Machine-learning estimates, not calculations

monoclinic HfO2 [P21/c], Cu on Hf's site next to In on Hf's site / ML-predicted HSE / binding energy (positive if they attract) (Fermi level at the host's own trapped hole's level): 0.56 eV
sinoite (disilicon dinitride oxide), La–Sn defect pair (La_Si–Sn_Si) / ML-estimated HSE / binding energy (positive if they attract) (between neutral defects): 0.3 eV
Si (silicon), Cr–H defect pair (Cr_i–H_i) / ML-estimated HSE / binding energy (positive if they attract) (between neutral defects): 2.1 eV
ZrSiO4 (zirconium silicate) [I41/amd, tetragonal], Ba–Ta defect pair (Ba_Zr–Ta_Zr) / estimated HSE / binding energy (positive if they attract) (between neutral defects): 4.19 eV
quartz (silica) [P3221, trigonal], Nb–Sn defect pair (Nb_Si–Sn_Si) / estimated HSE / binding energy (positive if they attract) (between neutral defects): 0.23 eV
2H-molybdenum disulfide, Ag–Re defect pair (Ag_Mo–Re_Mo) / estimated HSE / binding energy (positive if they attract) (Ag_Mo(-1) + Re_Mo(+1) → Ag_Mo–Re_Mo(0)): 0.61 eV
monoclinic gallium oxide, F–Ga defect pair (F_i–Ga_i) / surrogate HSE / binding energy (positive if they attract) (between neutral defects): 3.68 eV
monoclinic zirconia, Nb–Nb defect pair (Nb_Zr–Nb_Zr) / ML-estimated HSE / binding energy (positive if they attract) (Nb_Zr(+1) + Nb_Zr(+1) → Nb_Zr–Nb_Zr(+2)): -0.08 eV
bixbyite indium oxide [Ia-3, cubic], F–Si defect pair (F_O–Si_O) / estimated HSE / binding energy (positive if they attract) (F_O(+1) + Si_O(+6) → F_O–Si_O(+7)): -1.5 eV
cubic scandium oxide [Ia-3, cubic], W–Zr defect pair (W_Sc–Zr_Sc) / ML-predicted HSE / binding energy (positive if they attract) (W_Sc(-1) + Zr_Sc(-1) → W_Sc–Zr_Sc(-2)): 0.69 eV
InGaZnO4 (IGZO) [P2/m, monoclinic], Ta–vacancy defect pair (Ta_In–V_In), ordered alloy phase / surrogate HSE (remark: shallow levels aren't counted) / transition level above valence band (+2/0): 0.7 eV
HfSiO4 (hafnium silicate) [I41/amd, tetragonal], Se–H defect pair (Se_O–H_i) / surrogate HSE / binding energy (positive if they attract) (Se_O(+1) + H_i(+1) → Se_O–H_i(+2)): -0.07 eV